amorphous B59Zn36La5 oxynitride with 37% N | ML-r²SCAN+rVV10 (remark: a learned potential made the glass) | density 3.6 g/cm3
amorphous Ge0.53Te0.47 | ML-r²SCAN+rVV10 (remark: a learned potential made the glass) | density 5.5 g/cm3
amorphous S0.41Sb0.4Te0.1Ge0.09 | ML-r²SCAN+rVV10 (remark: a learned potential made the glass) | density 4.6 g/cm3
amorphous As14Se86 | ML-r²SCAN+rVV10 (remark: a learned potential made the glass) | density 4.3 g/cm3
amorphous Sc52Ta48 oxide | ML-r²SCAN+rVV10 (remark: a learned potential made the glass) | density 6.3 g/cm3
amorphous W0.7N0.18Zn0.12 | ML-r²SCAN (remark: a learned potential made the glass) | density 16.0 g/cm3
amorphous Te0.29Se0.27Sb0.25Co0.19 | ML-r²SCAN+rVV10 (remark: a learned potential made the glass) | density 5.7 g/cm3
amorphous Co82Hf18 oxide | ML-r²SCAN+rVV10 (remark: a learned potential made the glass) | density 6.7 g/cm3
amorphous SiTiOx (Si:Ti = 89:11) | ML-r²SCAN+rVV10 (remark: a learned potential made the glass) | density 2.3 g/cm3
amorphous S0.52Ga0.19Ge0.15Si0.14 | ML-r²SCAN+rVV10 (remark: a learned potential made the glass) | density 3.1 g/cm3
amorphous Co0.72P0.2Al0.08 | ML-r²SCAN (remark: a learned potential made the glass) | density 7.6 g/cm3
amorphous Se0.76S0.16Ga0.08 | ML-r²SCAN+rVV10 (remark: a learned potential made the glass) | density 4.0 g/cm3
amorphous lanthanum yttrium oxynitride (La0.57Y0.43O0.516N0.656) | ML-r²SCAN+rVV10 (remark: a learned potential made the glass) | density 5.6 g/cm3
amorphous Ta0.51Nb0.38La0.11O2.39 | ML-r²SCAN+rVV10 (remark: a learned potential made the glass) | density 6.1 g/cm3
amorphous 62Ta$_2$O$_5$-38Al$_2$O$_3$ (mol%) | ML-r²SCAN+rVV10 (remark: a learned potential made the glass) | density 6.3 g/cm3
amorphous Al0.71La0.16Li0.13O1.37 | ML-r²SCAN+rVV10 (remark: a learned potential made the glass) | density 3.7 g/cm3